compound  method  remark  ΦBn [eV]
monolayer WS2 on ZrSiS  ML-r2SCAN+rVV10 with HSE06 band edges  this method failed a lab check  1.09
monolayer SnO on Pt(100)  ML-r2SCAN+rVV10 with HSE06 band edges  this method failed a lab check  2.04
In(101)–1L HfS2 interface  ML-r2SCAN+rVV10 with HSE06 band edges  this method failed a lab check  0.24
monolayer HfS2 on Rh(100)  ML-r2SCAN+rVV10 with HSE06 band edges  this method failed a lab check  0.60
IrO2(110)–1L PtS2 interface  ML-r2SCAN+rVV10 with HSE06 band edges  this method failed a lab check  1.45
monolayer α-In2Se3 (octahedral In down) on HfN(100)  ML-r2SCAN+rVV10 with HSE06 band edges  this method failed a lab check  -0.43
TiN(100)–1L ZrS2 interface  ML-r2SCAN+rVV10 with HSE06 band edges  this method failed a lab check  0.28
AuAl2(111)–1L MoS2 interface  ML-r2SCAN+rVV10 with HSE06 band edges  this method failed a lab check  0.49
monolayer BiOBr on Sb(0001)  ML-r2SCAN+rVV10 with HSE06 band edges  this method failed a lab check  -0.19
monolayer BiOI on VN(100)  ML-r2SCAN+rVV10 with HSE06 band edges  this method failed a lab check  -0.51
Cr(100)–1L HfSe2 interface  ML-r2SCAN+rVV10 with HSE06 band edges  this method failed a lab check  0.33
Co(10-10)–1L MoSi2N4 interface  ML-r2SCAN+rVV10 with HSE06 band edges  this method failed a lab check  0.05
HfSiS–1L MoSe2 interface  ML-r2SCAN+rVV10 with HSE06 band edges  this method failed a lab check  0.98
Re(10-10)–1L WSi2N4 interface  ML-r2SCAN+rVV10 with HSE06 band edges  this method failed a lab check  0.76
Ru(0001)–1L HfS2 interface  ML-r2SCAN+rVV10 with HSE06 band edges  this method failed a lab check  0.41
monolayer SnS on Re(10-10)  ML-r2SCAN+rVV10 with HSE06 band edges  this method failed a lab check  0.65